Properties predicted by machine learning for known or invented materials (not first-principles results):

* Mg2Zn3SeTe4 [I-4m2], (1110) surface, from the bulk band edges: ML-HSE valence band maximum below the vacuum level 5.95 eV
* Cs4SiS4 [P42/nmc], (110) surface, from the bulk band edges: ML-r²SCAN+rVV10 valence band maximum below the vacuum level 3.43 eV